Estimated by a model fitted to DFT

[estimated r2SCAN+rVV10] monoclinic Ni3Sn4(001)/body-centered tetragonal In(101) interface: separation work = 1.4 J/m^2